Estimates for ideal, clean interfaces

When Al(111) on WSi-ended W5Si3(110) (W5Si3 structure) is calculated with ML-predicted r2SCAN+rVV10 (remark: this method has passed no lab check, and failed one on pairs that react), the work of separation W$_{sep}$ is 3.6 J m⁻². We ran ML-predicted r2SCAN+rVV10 on CaO(110) covered by CoAl(110) (remark: this method failed a lab check: a work of adhesion's change between two substrates) and found that its work of separation W$_{sep}$ is 1.5 J m⁻². When a trigonal ZrS$_2$(0001)/tetragonal NaMgAs(001) stack is calculated with ML-predicted r2SCAN+rVV10, the work of separation W$_{sep}$ is 0.5 J m⁻². We ran ML-predicted r2SCAN+rVV10 on an orthorhombic YSi(010)/cubic ScRh$_3$(110) stack and found that its work of separation W$_{sep}$ is 4.2 J m⁻². We ran ML-predicted r2SCAN+rVV10 on an orthorhombic ScSi(111)/rhombohedral Pt$_3$Te$_4$(0001) stack and found that its work of separation W$_{sep}$ is 1 J m⁻². We ran ML-predicted r2SCAN+rVV10 on a trigonal HfTe$_2$(0001)/tetragonal CaGeN$_2$(110) stack (remark: this method failed a lab check: work of separation) and found that its work of separation W$_{sep}$ is 0.4 J m⁻². We ran ML-predicted r2SCAN+rVV10 on a hexagonal Ti$_2$GaN(0001)/cubic Co(111) stack and found that its work of separation W$_{sep}$ is 5.3 J m⁻². When a tetragonal NbIr(101)/tetragonal CuAl$_2$(110) stack is calculated with ML-predicted r2SCAN+rVV10, the work of separation W$_{sep}$ is 3.9 J m⁻². We ran ML-predicted r2SCAN+rVV10 on a cubic NdCd(111)/cubic HoHg(111) stack and found that its work of separation W$_{sep}$ is 2.8 J m⁻². When an orthorhombic Zr$_3$AlN(001)/hexagonal AuSn(0001) stack is calculated with ML-predicted r2SCAN+rVV10, the work of separation W$_{sep}$ is 3 J m⁻². When an orthorhombic YF$_3$(010)/cubic SrSe(100) stack is calculated with ML-predicted r2SCAN+rVV10, the work of separation W$_{sep}$ is 0.5 J m⁻². When an orthorhombic ZrTe$_5$(010)/cubic Pt(110) stack is calculated with ML-predicted r2SCAN+rVV10, the work of separation W$_{sep}$ is 1.8 J m⁻².